Throughout this document, values are a machine-learned model's estimates of what the named functional would produce, not calculations or measurements. Some random noise has been added.

Checked the ML-r²SCAN segregation energy (minimum dopant energy over interface sites minus its energy within the semiconductor) for RhIn on Si(001) with Be substituting for Si at the interface (remark: an idealized interface) and got -2.3 eV.
System: the Zr_i defect located at the SiGe(001)/amorphous Dy2O3 boundary (remark: an idealized interface; a learned potential made the glass); functional: ML-r²SCAN; energy of segregation (dopant at the optimal interface site minus dopant in the semiconductor): about -6.0 eV.
Within the ML-r²SCAN approximation, the interface segregation energy for an interstitial F atom at the Si(110) face beneath a layer of Er (hcp) (remark: an idealized interface) takes the value about -2.6 eV.
If you need the segregation energy (final minus initial energy as the dopant leaves the semiconductor interior for the best interface site) for Se occupying one Si site at the interface that Si(001) forms with Ca5Ge3 (remark: an idealized interface), ML-r²SCAN gives -3.0 eV.
The ML-r²SCAN bulk-to-interface transfer energy (dopant energy at the best interface site minus that in the semiconductor) for a single Sb atom replacing Si located at the Si(001)/Os boundary (remark: an idealized interface) is -1.73 eV.
What does ML-r²SCAN give for the segregation energy (final minus initial energy as the dopant leaves the semiconductor interior for the best interface site) of one Sc atom in an interstitial position at the boundary between Ge(110) and a film of La (remark: an idealized interface)? -3.0 eV.
[ML-r²SCAN] The segregation energy for a single Na interstitial at the interface that Si(110) forms with Ca (fcc) (remark: an idealized interface) is -1.5 eV.
If ML-r²SCAN is used for substitutional Ge on the Si site in the interfacial region of HfW2/Si(110) (remark: an idealized interface), the resulting best-site segregation energy is about -0.1 eV.
For a substitutional S atom at the interface that Si(110) forms with Ag (remark: an idealized interface), the segregation energy expected from ML-r²SCAN is about -2.6 eV.
If you need the bulk-to-interface transfer energy (dopant energy at the best interface site minus that in the semiconductor) for Ga at a site normally held by Si at the interface of TiB on Si(001) (remark: an idealized interface), ML-r²SCAN gives -1.3 eV.
The value we adopt for the ML-r²SCAN segregation energy per atom (most stable interface position minus a position inside the semiconductor) of the Au_i defect at the junction of Sc and Ge(110) (remark: an idealized interface) is -3.6 eV.
For the Mo3Si/Si(110) heterointerface hosting a substitutional P atom (remark: an idealized interface), the dopant segregation energy (positive if the dopant prefers the semiconductor interior to every interface site) expected from ML-r²SCAN is -0.57 eV.
The short answer is that the ML-r²SCAN interface segregation energy (referenced to the dopant inside the semiconductor, negative if the best interface site attracts it) for an extra C atom between lattice sites at the Si(110) face beneath a layer of YRh5 (relaxed from COD 1523668) (remark: an idealized interface) is about -2.1 eV.
ML-r²SCAN | the Sc3Si5/Ge(001) interface with Ru at an interstitial site (remark: an idealized interface) | segregation energy | -3.4 eV
For interstitial Ru at the interface that Si(001) forms with amorphous Sc0.6La0.4O1.5 (remark: an idealized interface; a learned potential made the glass), the ML-r²SCAN interface segregation energy (lowest-energy interface site minus semiconductor bulk site) is -0.3 eV.
